Surrogate-model predictions for materials that may not exist (not simulated directly).

At the ML-r²SCAN level, Al3Ag on a-ZrO2, with 4.5 interfacial O atoms per nm² (remark: a learned potential made the glass; this method failed a lab check) shows an effective work function of 3.55 eV.

According to ML-DD-RSH-CAM, a tellurium monovacancy in BaAsTe3 in P21/c (remark: further charges may be stable) has a transition level above valence band (+1/0) of 0.13 eV.

At the ML model of a dielectric-dependent hybrid + spin-orbit coupling level, the interface of Ba0.5Pb0.5Zr0.5Ge0.5O3 with BiScxLu1−xO3 (x = 0.25) grown on CaZrO3(001) (remark: this method failed a lab check) shows an electron barrier from the first layer into the second of -0.13 eV.

At the ML-r²SCAN level, a neutral oxygen monovacancy in MnHfB2O6 in R-3 (O-rich conditions) shows a formation energy of 6.74 eV.

At the ML-r²SCAN level, Rh4SrP2 in P42/mnm shows an estimated band gap of 0.00 eV.

According to an ML model of a dielectric-dependent hybrid + spin-orbit coupling, the interface of PbSnO3 with LaxY1−xScO3 (x = 0.5) grown on BaZr0.75Ti0.25O3(001) (remark: this method failed a lab check) has a hole barrier from the first layer into the second of 0.48 eV.

According to ML-r2SCAN+rVV10, a cubic CdTe(110)/perovskite GdScO3(100) stack (remark: this method failed a lab check) has a work of separation of 0.58 J/m².

At the ML-r²SCAN level, In3MgBa2Ge4 in P-4m2 shows a shear modulus of 19.7 GPa.

At the ML-r²SCAN level, La2Pd3ZnGe4 in P-4m2 shows an estimated band gap of 0.00 eV.

At the ML-r2SCAN with hybrid band edges level, WS2 monolayer with an a-Sn0.6Al0.4O1.8 overlayer (remark: a learned potential made the glass; this method failed a lab check) shows an electron barrier of -1.03 eV.

At the ML-r2SCAN+U+rVV10 level, C6H6CuN2O4 in P1 shows an estimated band gap of 2.29 eV.

At the ML-r²SCAN level, the (10-10) surface of SnPt2 in P-62m shows a surface energy of 1.13 J/m².

At the ML-r2SCAN+rVV10 level, the (100) surface of Al18In16EuGeAs36 in Pm shows a surface energy of 0.82 J/m².

According to ML-r2SCANh, HfZn2O4 in P1 has a static dielectric constant of 15.5.

At the ML-r2SCAN+rVV10 level, AlCsN3 in I4mm shows a bulk modulus of 45.1 GPa.

At the ML-r²SCAN level, CuPtZr in P-6m2 shows a bulk modulus of 171 GPa.

According to ML-HSE, Cd3SiAs6 in Pnn2 has an electronic permittivity of 11.0.

According to ML-r²SCAN, crystalline W3Tc on a-ZrO2 (remark: a learned potential made the glass; this method failed a lab check) has an effective work function of 4.06 eV.

At the ML-r²SCAN level, Cr7Nb in P4/mmm shows a plasma frequency of 3.20 eV.

According to ML-r²SCAN, the (130) surface of PbAuPt in Cmcm has a surface energy of 0.59 J/m².

According to ML-r²SCAN, Sr solute in Ni at 800 K has a free energy of segregation to grain boundaries of -2.17 eV.

According to ML-r2SCAN+rVV10, amorphous Ti73Sc27 oxide (remark: a learned potential made the glass) has a density of 3.93 g/cm³.

At the ML-r²SCAN level, AlN(000-1) contacted by InBi shows an interface energy of 1.94 J/m².

According to ML-r2SCAN+rVV10, TcNaRbF6 in R32 has a formation energy of -2.81 eV per atom.